Estimated by a model fitted to DFT

Within surrogate HSE06, F on the O site adjacent to P on the Hf site in baddeleyite-type HfO2 is found to have a binding energy (positive if they attract) (F_O(+1) + P_Hf(+1) → F_O–P_Hf(+2)) of 0.23 eV.
Vacancy-assisted diffusion of substitutional C on Te sites in ZnTe (net charge 0) was studied in ML-estimated r²SCAN, where its migration barrier equals 1.86 eV.
Within ML-predicted HSE06, C on the N site adjacent to Zn on the Al site in AlN is found to have a binding energy (positive if they attract) (between neutral defects) of 1.06 eV.
Within ML-HSE06, Be on In's site next to a vacancy of Ga in InGaZnO4 (P2/m) (an ordered alloy) (remark: shallow levels aren't counted) is found to have a transition level above valence band (+1/0) of 0.6 eV.